Surrogate-model predictions

[estimated HSE06] quartz (SiO2) (P3221), nearest-neighbour pair of substitutional C on the O site and the O_Si substitutional defect: association energy for C_O(0) + O_Si(-1) → C_O–O_Si(-1) = 4.82 eV
[estimated HSE06] 4H-SiC, complex of F substituting for C and O in place of one C atom (remark: shallow levels aren't counted): transition level above valence band (+1/0) = 2.64 eV
[ML-estimated HSE06] wurtzite GaN, substitutional S on the N site adjacent to interstitial C: complex binding energy, S_N(+1) + C_i(+2) → S_N–C_i(+3) = -1.42 eV
[ML-HSE06] zinc-blende SiGe, one N atom in an interstitial position next to the Ge vacancy, an ordered alloy: binding energy (positive if they attract) (Fermi level at the valence band's top) = 2.55 eV
[ML-estimated HSE06] silicon, Mg_Si-Fe_i pair (remark: shallow levels aren't counted): transition level below conduction band (0/-1) = 0.45 eV
[ML-r2SCAN] tetragonal ZrO2, S_i [0]: long-range migration barrier = 0.92 eV
[ML-estimated HSE06] zircon-type HfSiO4, substitutional Sn on the Si site as a nearest neighbour of Mn on the Hf sublattice (remark: shallow levels aren't counted): (-2/-4) level measured from the valence band maximum = 6.35 eV
[ML-estimated HSE06] zinc-blende GaAs, Mg_Ga-O_i pair: charge-neutral pair binding energy = 0.3 eV
[ML-predicted HSE06] θ-Al2O3 (C2/m), Ga substituting for Al adjacent to the C_i defect: neutral binding energy = 0.03 eV
[ML-estimated HSE06] β-Ga2O3, nearest-neighbour configuration of an interstitial Cu atom and Si occupying one Ga site: defect-pair binding energy for Si_Ga(+1) + Cu_i(+1) → Si_Ga–Cu_i(+2) = -0.27 eV
[ML-HSE06] InGaZnO4 (P2/m), complex of La at a site normally held by Zn and the Ga vacancy at nearest-neighbour separation, an ordered alloy: pair binding energy (La_Zn(+1) + v_Ga(-2) → La_Zn–v_Ga(-1)) = 1.39 eV
[estimated HSE06] rhombohedral LaAlO3 (R-3c), O_Al-Zr_La complex: complex binding energy for total charge 0 = 0.72 eV
[ML-predicted HSE06] AlN (P63mc), migration of interstitial lutetium, wurtzite, charge +1: migration energy = 1.5 eV
[estimated HSE06] β-Si3N4, C_Si-Cd_Si complex: reaction energy gain for C_Si(0) + Cd_Si(0) → C_Si–Cd_Si(0) = 1.47 eV
[surrogate r2SCAN] monoclinic HfO2, +2 state of Fe in interstitial configuration: hopping barrier for long-range diffusion = 3.46 eV
[ML-predicted HSE06] diamond-cubic Ge (Fd-3m), B replacing a Ge atom paired with interstitial F (remark: shallow levels aren't counted): thermodynamic charge transition level (0/-2) from the valence band = 0.58 eV